Q: What does ML-DFT (r2SCAN) give for Ag2SrSiSeS3 in #2?
A: The electronic permittivity is 5.94.

Q: What does ML-hybrid DFT (HSE06) give for Rb2NaLiMn2Br8 in P2/c?
A: The electronic permittivity is 2.94.

Q: What does ML-DFT (r2SCAN) give for In2Ba3O6 in #139?
A: The electronic permittivity by r2SCAN is 4.21.

Q: What does ML-DFT (r2SCAN) give for La4Au2S9 in Pbcn?
A: The electronic permittivity is 8.5.

Q: What does ML-DFT (r2SCAN) give for PaRbF6 in #148?
A: The electronic permittivity is 2.13.

Q: What does ML-r²SCANh give for Hg2SnSiP4 in I-4?
A: The electronic permittivity is 11.8.

Q: What does ML-hybrid DFT (HSE06) give for TiCs2OF4 in #63?
A: The electronic permittivity is 2.35.

Q: What does ML-r²SCAN and r²SCAN+rVV10 give for Bi5NaSe8 in #216?
A: The electronic permittivity is 10.2.

Q: What does ML-hybrid DFT (HSE06) give for Sn2CdMgS4 in #121?
A: The electronic permittivity is 7.56.

Task: estimate the ML-DFT (r2SCAN) result for Ti3In2Si2O13 in #157.
Answer: electronic permittivity by r2SCAN 4.23

Q: What does ML-r²SCAN and r²SCAN+rVV10 give for Y2MgS4 in Fm-3m?
A: The electronic permittivity is 4.92.

Q: What does ML-hybrid DFT (HSE06) give for Sc4SnGe3Au8S16 in #148?
A: The electronic permittivity is 7.34.

Task: estimate the ML-DFT (r2SCAN) result for Sr3Te2O9 in #194.
Answer: electronic permittivity by r2SCAN 3.37

Q: What does ML-HSE06, on the structure from r²SCAN give for MoBi15Lu16O48 in #146?
A: The electronic permittivity is 4.66.

Task: estimate the ML-hybrid DFT (HSE06) result for Ra7Cl2F12 in #174.
Answer: electronic permittivity 2.55

Task: estimate the ML-hybrid DFT (HSE06) result for Ba3CrO6 in Fm-3m.
Answer: electronic permittivity 5.02

Task: estimate the ML-DFT (r2SCAN) result for Li3Ca2PN4 in P-3m1.
Answer: electronic permittivity by r2SCAN 4.71

Task: estimate the ML-r²SCAN and r²SCAN+rVV10 result for Ga8BaCs2BSe24 in #72.
Answer: electronic permittivity 5.82

Q: What does ML-DFT (r2SCAN) give for Be3MgO4 in #31?
A: The electronic permittivity by r2SCAN is 2.90.

Task: estimate the ML-HSE06, on the structure from r²SCAN+U result for Fe5Bi4ScO15 in #1.
Answer: electronic permittivity 5.86

Task: estimate the ML-r²SCAN+U and HSE06 result for GaMnSe2O6Cl in #2.
Answer: electronic permittivity 3.27

Q: What does ML-hybrid DFT (HSE06) give for Na2LiC5O4 in #146?
A: The electronic permittivity is 2.58.

Task: estimate the ML-DFT (r2SCAN) result for Zr3Sn3B4S12O6 in Pmmm.
Answer: electronic permittivity by r2SCAN 5.76

Q: What does ML-hybrid DFT (HSE06) give for Y2Cr6PbO12 in I41/a?
A: The electronic permittivity is 5.50.

Task: estimate the ML-DFT (r2SCAN) result for NpBa3NaO6 in #167.
Answer: electronic permittivity by r2SCAN 3.95

Task: estimate the ML-hybrid DFT (HSE06) result for NaCuSeO4F in #15.
Answer: electronic permittivity 2.75

Q: What does ML-DFT (r2SCAN) give for Zn2VN3 in Ccc2?
A: The electronic permittivity by r2SCAN is 8.3.

Q: What does ML-DFT (r2SCAN) give for ErLiSe2 in #166?
A: The electronic permittivity is 6.02.

Task: estimate the ML-DFT (r2SCAN) result for Al3Zn2Na3S8 in #81.
Answer: electronic permittivity by r2SCAN 4.06

Task: estimate the ML-DFT (r2SCAN) result for phenacite-type zinc germanate.
Answer: electronic permittivity 3.31

Q: What does ML-DFT (r2SCAN) give for ordered Sn0.75Si0.25Se in #26?
A: The electronic permittivity by r2SCAN is 13.4.

Q: What does ML-r²SCANh give for YGeSiH4BrF2 in #8?
A: The electronic permittivity is 3.48.